A fitted model's guesses for materials that may not exist

Crystal  Symmetry  Case  Functional  Remark  Result
iron indium oxide Fe29InO40  I-4  -  ML-r2SCAN+U  -  ε(0) 18
amorphous La69Ti31 oxide  -  -  ML-r2SCAN  a learned potential made the glass  ε_s 24
CaPb on amorphous HfO2 with 2 O/nm² between them  -  -  ML-r2SCAN  a learned potential made the glass; this method failed a lab check  effective work function of the metal on the dielectric 3.5 eV
K4MgHg2As3P15  C2/c  -  ML-r2SCAN+rVV10  -  estimated band gap 1.8 eV
Re(0001) bonded to Y2SiO5(001) (X2 oxyorthosilicate structure)  -  -  ML-r2SCAN+rVV10 with HSE06 band edges  -  Schottky barrier Φ_n 3.1 eV
BaScMgPt2  I-4m2  -  ML-r2SCAN  -  bulk modulus B_0 70 GPa
Sn(100) bonded to Nb2C(01−11) (anti-CdI2 structure)  -  -  ML-r2SCAN+rVV10  this method failed a lab check  interfacial work of separation 2.4 J/m^2
BiCr3(BO3)4  R32  -  ML-r2SCAN+U  -  estimated band gap 3.0 eV
amorphous Si55Ta28Sc17 oxide  -  -  ML-r2SCAN  a learned potential made the glass  form. energy -3.0 eV atom⁻¹
lithium yttrium aluminum germanide Li2Y4AlGe4  C2/m  (0 0 1) surface plane  ML-r2SCAN  -  E_vac − E_F 3.2 eV
Hg0.6875Mg0.3125S/In0.5625Al0.4375As0.3125P0.6875 on Si0.5Ge0.5(001)  -  -  ML-HSE06+SOC  this method failed a lab check  hole barrier from the first layer into the second layer -0.5 eV
Ba4MgIr6RuO18  P6/mmm  -  ML-r2SCAN  -  shear modulus of elasticity 50 GPa
Hf5Si3/Si(110) metal-semiconductor junction, with segregated Pt  -  -  ML-r2SCAN  -  specific interfacial energy 0.3 J/m^2
K7PbBi2B15O30  R32  -  ML-r2SCAN, quasi-harmonic to first order  -  direction-averaged linear expansion coefficient α_L(300 K) computed with the r2SCAN functional 10 ppm/°C
lithium bismuth sulfide LiBiS2  Amm2  -  ML-r2SCAN+rVV10  -  bulk modulus B_0 40 GPa
amorphous Zr0.57Zn0.43Ox  -  -  ML-r2SCAN  a learned potential made the glass  ε_s 21
barium tin vanadium oxide BaSnV2O8  P-3m1  -  ML-r2SCAN  -  ε(0) 11
AgLiCdSnS4  I-4  H_{i}, growth conditions giving the lowest defect formation energy  ML-r2SCAN with HSE06 band edges  further charges may be stable  ΔH_f (E_F = E_VBM + E_g/2) 1.1 eV
C12H9ClFNO3  P-1  -  ML-r2SCAN+rVV10  -  electron band mass 8 m_e
Zn3TeO2  C2/c  at T = 300 K  ML-r2SCAN+rVV10  -  isotopically pure lattice thermal conductivity 2.9 W m⁻¹ K⁻¹
Sb(0001) bonded to LaAlO3(11−20) (rhombohedral perovskite structure)  -  -  ML-r2SCAN+rVV10  this method failed a lab check  interfacial work of separation 0.4 J/m^2
Sc2Ta6Mn12Co3Ni  Pnma  -  ML-r2SCAN  -  plasma frequency ω_p 1.5 eV
PaSBr2  Pnma  -  ML-HSE06  -  estimated band gap 2.3 eV
amorphous Al0.9Sc0.1O1.5 on 4H-SiC  -  -  ML-r2SCAN with hybrid band edges  a learned potential made the glass; this method failed a lab check  conduction band offset (insulator relative to the semiconductor) 1.1 eV